# ML estimates for materials that may not exist (not first-principles results)

| Formula | Space group | Case | Theory | Remark | Result |
|---|---|---|---|---|---|
| amorphous Sb50Sn35Ge15 oxide | - | - | ML-r2SCAN+rVV10 | a learned potential made the glass | formation energy per atom (E<sub>form</sub>) -1.6 eV per atom |
| CaF<sub>2</sub>(111)/Nb<sub>2</sub>C(011) interface | - | - | ML-r2SCAN+rVV10 | this method failed a lab check | separation work 1.0 J/m² |
| amorphous In39Fe36Y25 oxide | - | - | ML-r2SCAN+rVV10 | a learned potential made the glass | formation energy per atom (E<sub>form</sub>) -2.4 eV per atom |
| Ir(111)/wurtzite-structured BeO(11−20) stack | - | - | ML-r2SCAN+rVV10 with HSE06 band edges | - | n-SBH 5.8 eV |
| Cd4H4SeS3Br4 | P-1 | S vacancy | ML-hybrid DFT (HSE06) | further charges may be stable | acceptor ionization energy (0/−) 2.9 eV |
| Ac<sub>2</sub>SmU<sub>3</sub>Ag<sub>3</sub>O<sub>15</sub> | P1, #1 | - | ML-r2SCAN+rVV10 | 4f levels left out | predicted band gap 1.4 eV |
| monolayer HfS2 on Ru(10-11) | - | - | ML-r2SCAN+rVV10 with HSE06 band edges | this method failed a lab check | n-SBH 0.5 eV |
| SrZr0.5Sn0.5O3/PbSnO3 on BaSnO3(001) | - | - | an ML model of a dielectric-dependent hybrid + SOC | this method failed a lab check | valence band offset E<sub>v</sub>(SrZr<sub>0.5</sub>Sn<sub>0.5</sub>O<sub>3</sub>) − E<sub>v</sub>(PbSnO<sub>3</sub>) -1.1 eV |
| Hf7TcO16 | Fm-3m | - | ML-r2SCANh | - | low-frequency dielectric constant 26 |
| a-Ho<sub>0.8</sub>Sc<sub>0.2</sub>O<sub>1.5</sub>/monolayer MoS<sub>2</sub> interface | - | - | ML-r2SCAN with hybrid band edges | a learned potential made the glass; this method failed a lab check; 4f levels left out | conduction band offset E<sub>c</sub>(Ho<sub>0.8</sub>Sc<sub>0.2</sub>O<sub>1.5</sub>) − E<sub>c</sub>(MoS<sub>2</sub>) 3.4 eV |
| crystalline MoZrC<sub>2</sub>/a-HfSiO<sub>4</sub> interface | - | - | ML-DFT (r2SCAN) | a learned potential made the glass | unrelaxed work of separation 1.2 J/m² |
| Ge<sub>0.48</sub>Te<sub>0.28</sub>S<sub>0.24</sub> glass | - | - | ML-r2SCAN+rVV10 | a learned potential made the glass | formation energy per atom (E<sub>form</sub>) 0.0 eV per atom |
| β-Al1.25In0.5Ga0.25O3/β-Al1.25Ga0.75O3 on β-Al0.75Ga1.25O3(010) | - | - | an ML model of a dielectric-dependent hybrid + SOC | this method failed a lab check | conduction band offset E<sub>c</sub>(β-Al<sub>1.25</sub>Ga<sub>0.75</sub>O<sub>3</sub>) − E<sub>c</sub>(β-Al<sub>1.25</sub>In<sub>0.5</sub>Ga<sub>0.25</sub>O<sub>3</sub>) 1.0 eV |
| TaCoS<sub>4</sub> homobilayer | - | - | ML-r2SCAN+rVV10 | this method failed a lab check | interfacial work of separation 0.34 J/m² |
| La0.5Bi0.5ScO3/KTa0.75Nb0.25O3 on SrTiO3(001) | - | - | an ML model of a dielectric-dependent hybrid + SOC | this method failed a lab check | valence band offset E<sub>v</sub>(La<sub>0.5</sub>Bi<sub>0.5</sub>ScO<sub>3</sub>) − E<sub>v</sub>(KTa<sub>0.75</sub>Nb<sub>0.25</sub>O<sub>3</sub>) 1.2 eV |
| TlVPS5 | C2/m | - | ML-DFT (r2SCAN) | - | low-frequency dielectric constant 18 |
| LiScPd<sub>2</sub> | I4/mmm, #139 | - | ML-r2SCAN, from the Fermi surface | - | average unscreened plasma frequency 5.0 eV |
| ZnF<sub>2</sub>(110)/ScNiSb(110) interface | - | - | ML-r2SCAN+rVV10 | this method failed a lab check | separation work 1.4 J/m² |
| V<sub>3</sub>Ga<sub>6</sub>Fe<sub>2</sub>PO<sub>22</sub> | P-1, #2 | - | ML-DFT (r2SCAN) | - | shear modulus G 65 GPa |
| stack with a mixed oxide of thallium (75%) and phosphorus (25%) between amorphous SiO<sub>2</sub> and amorphous HfO<sub>2</sub> | - | - | ML-DFT (r2SCAN) | a learned potential made the glass; this method failed a lab check; the HfO2 is largely crystalline | V<sub>t</sub> shift -1.10 V |
| K<sub>4</sub>SnS<sub>4</sub> | Pa-3, #205 | - | ML-hybrid DFT (HSE06) | - | predicted band gap 3.5 eV |
| SrGa<sub>2</sub>SeS<sub>3</sub> | P-1, #2 | - | ML-r2SCAN+rVV10 | without LO-TO splitting | maximum zone-center phonon frequency (no LO-TO splitting) 392 cm⁻¹ |
| Cu2LaAgF8 | I4/mmm | - | ML-DFT (r2SCAN) | - | E<sub>form</sub> -2.5 eV per atom |
| VAu<sub>2</sub>/ZnO(10-10) stack | - | - | ML-r2SCAN with HSE06 band edges | this method failed a lab check | n-SBH -0.1 eV |